{"formula": "Co2S3O12 (011) surface", "sg": "P-1, no. 2", "case": "from the bulk band edges", "xc": "ML-HSE", "ionization potential (IP) [eV]": 10.22}
{"formula": "Sc6Ga3B6Ru17Rh6 (201) surface", "sg": "P4/mbm, no. 127", "xc": "an ML model of the study of adsorption in HSE06 (starting from r2SCAN's structures)", "ΔE_N* (HSE06) [eV]": -1.30}
{"formula": "HoPaO4", "sg": "I41/amd", "case": "(112) surface", "xc": "ML-r²SCAN", "remark": "4f levels left out", "ionization potential (IP) [eV]": 6.67}
{"formula": "Rh5Pd6Ti3TaY", "sg": "R3m, no. 160", "xc": "ML-r²SCAN", "plasma energy ħω_p [eV]": 2.92}